Surrogate-model predictions

- C2/m Gd3BiO3(100) on Pnma PbBi2S4(001): surrogate r2SCAN+rVV10 ideal work of separation 1.19 J/m²
- gold(I) iodide (001) on a Ba₂ZnAs₂(010) substrate: surrogate r2SCAN+rVV10 ideal work of separation 0.41 J/m²
- cesium hexachloroplumbate(IV) (110) on a potassium tetrafluoroaluminate (001) substrate: surrogate r2SCAN+rVV10 ideal work of separation 0.09 J/m²
- Co₂FeAl(111) on a lanthanum oxyselenide (0001) substrate: surrogate r2SCAN+rVV10 (remark: this method failed a lab check: work of separation) ideal work of separation 2.38 J/m²
- dimolybdenum nitride (100) on a niobium phosphide (103) substrate: surrogate r2SCAN+rVV10 ideal work of separation 3.04 J/m²
- YGe₃(001) on an aluminum(111) substrate: surrogate r2SCAN+rVV10 ideal work of separation 1.61 J/m²
- Pm-3n Nb3Pt(100) on P6222 TaGe2(10-11): surrogate r2SCAN+rVV10 ideal work of separation 4.05 J/m²
- F-43m CuCl(110) on C2/m Gd3BiO3(20-1): surrogate r2SCAN+rVV10 ideal work of separation 1.6 J/m²
- BaMoO₃(100) on an indium(101) substrate: surrogate r2SCAN+rVV10 ideal work of separation 1.13 J/m²
- R-3c Al2O3(0001) on P-3m1 SrMg2Bi2(0001): surrogate r2SCAN+rVV10 ideal work of separation 2.04 J/m²
- Pm-3m Sr3SnO(100) on Pnma Ru2Si(001): surrogate r2SCAN+rVV10 ideal work of separation 2.12 J/m²
- YIr₂(111) on a HfPdSn(100) substrate: surrogate r2SCAN+rVV10 (remark: this method failed a lab check: work of separation) ideal work of separation 3.35 J/m²
- dinickel silicide (100) on a thallium(I) oxide (0001) substrate: surrogate r2SCAN+rVV10 (remark: this method failed a lab check: work of separation) ideal work of separation 1.28 J/m²
- Cmcm HfGe2(010) on P-3m1 Ta2C(0001): surrogate r2SCAN+rVV10 ideal work of separation 4.45 J/m²
- Pm-3m ThRh3(111) on Im-3m Na(100): surrogate r2SCAN+rVV10 ideal work of separation 1.35 J/m²
- cubic cadmium sulfide (100) on a Ba₂NF(101̄4) substrate: surrogate r2SCAN+rVV10 ideal work of separation 1.19 J/m²
- titanium diselenide (0001) on a ThNi₂(101̄0) substrate: surrogate r2SCAN+rVV10 ideal work of separation 2.07 J/m²
- Ta₃B₂(111) on a magnesium germanium arsenide (110) substrate: surrogate r2SCAN+rVV10 (remark: this method failed a lab check: work of separation) ideal work of separation 2.74 J/m²
- Ti₃AlN(100) on a rubidium oxide (111) substrate: surrogate r2SCAN+rVV10 (remark: this method failed a lab check: work of separation) ideal work of separation 0.43 J/m²
- P63/mmc Zn(0001) on Cmc21 HfGeTe4(010): surrogate r2SCAN+rVV10 (remark: this method failed a lab check: work of separation) ideal work of separation 0.28 J/m²
- bismuth(011̄2) on a PdHg(101) substrate: surrogate r2SCAN+rVV10 ideal work of separation 1.34 J/m²
- Co₂AlSi₂(011̄1) on a LaPt₂(111) substrate: surrogate r2SCAN+rVV10 ideal work of separation 2.84 J/m²
- vanadium nitride (100) on a silver subfluoride (101̄0) substrate: surrogate r2SCAN+rVV10 ideal work of separation 1.81 J/m²
- I4/mmm Sr4As2O(101) on P3121 AlPO4(0001): surrogate r2SCAN+rVV10 ideal work of separation 1.93 J/m²